Learned estimates of DFT results.

We ran ML-HSE06 with spin–orbit coupling on the AlxGa1−xAs (x = 0.625)–AlxGa1−xAs (x = 0.9375) heterointerface (substrate: InP(001)) (remark: this method failed a lab check) and found that its hole barrier from the first layer into the second is 0.19 eV.
When single-layer molybdenum diselenide on a cadmium (0001) electrode is calculated with ML-r2SCAN+rVV10, the unrelaxed work of separation is 0.47 J/m².
We ran ML-r2SCAN+rVV10 on single-layer molybdenum ditelluride on a cobalt disilicide (111) electrode and found that its unrelaxed work of separation is 0.42 J/m².
When Si3MgN [Cmmm] is calculated with ML-r2SCAN+rVV10, the bulk modulus is 106 GPa.